{"formula": "V(100)/1L GaS", "xc": "ML-r²SCAN+rVV10", "work of separation without relaxation [J m-2]": 6.31}
{"formula": "Ca4Cr2Si2O11", "sg": "R-3c", "xc": "ML-r2SCAN", "ε∞ (r2SCAN)": 3.74}
{"formula": "AgMg(110) deposited on Ti-terminated CaTiO3(010) (orthorhombic perovskite type)", "xc": "ML-r²SCAN+rVV10", "remark": "this method failed a lab check", "work of separation [J m-2]": 1.21}
{"formula": "Cu(111) on ZrO2(110) (polar orthorhombic hafnia structure)", "xc": "ML-r²SCAN+rVV10", "remark": "this method failed a lab check", "work of separation [J m-2]": 1.30}
{"formula": "cubic BP(110) covered by orthorhombic Ag2BaSnSe4(001)", "xc": "ML-r²SCAN+rVV10 with HSE06 band edges", "VBO (film − the substrate) [eV]": 0.68}
{"formula": "amorphous yttrium-selenium-sulfur (26 at.% Y, 49 at.% Se and 25 at.% S)", "xc": "ML-r²SCAN with HSE06's shift", "remark": "a learned potential made the glass; this method failed a lab check", "predicted Eg (Tauc) [eV]": 1.98}
{"formula": "a-La25.5Si15.6O37.7N21.2", "xc": "ML-HSE06", "remark": "a learned potential made the glass", "predicted Eg including tail states [eV]": 3.81}
{"formula": "Rh3MnSb4", "sg": "P-31m, No. 162", "xc": "ML-r²SCAN+rVV10", "predicted band-gap energy [eV]": 0.00}